{"compound": "ordered Ba0.5Sr0.5Cu", "space_group": "No. 160", "method": "ML-DFT-r2SCAN", "formation energy [eV/atom]": -0.06}
{"compound": "MoAl3", "space_group": "C2/m", "method": "ML-DFT-PBEsol", "formation energy [eV/atom]": -0.30}